These calculated values have been blurred a little, so none is exact

approximate HSE06 gives the nearest-neighbour configuration of Ag substituting for Zn and an empty O lattice site in wurtzite ZnO a binding energy for all-neutral constituents of 1.86 eV.
approximate HSE06 gives a nearest-neighbor pair of Ti substituting for Zr and a Si_Zr substitution in m-ZrO2 (remark: some electrons of Si_Zr–Ti_Zr(-3) may be the host's own; some electrons of Si_Zr(-2) may be the host's own) a fixed-charge binding energy (q = -3) of -0.24 eV.
approximate HSE06 gives the H_i-O_i pair in monoclinic HfO2 a pair binding energy at total charge -1 of 0.75 eV.
approximate HSE06 predicts that Hf occupying one Al site in the first coordination shell of the Ge-on-Al substitution in alpha-Al2O3 in R-3c has a charge-neutral pair binding energy of 3.52 eV.
approximate HSE06 gives a nearest-neighbor pair of Ti in place of one Si atom and substitutional F on the C sublattice in 4H-SiC an association energy for F_C(+3) + Ti_Si(0) → F_C–Ti_Si(+3) of 0.91 eV.